hexagonal Y3CaAl3Sn2 in No. 189 was studied in ML-r2SCAN meta-GGA, where its RMS Fermi velocity equals 4.50 ×10⁵ m/s.
triclinic LuMn(SeO3)2I in No. 2 was studied in ML-r²SCAN+U, where its second-order elastic constant C66 equals 21.0 GPa.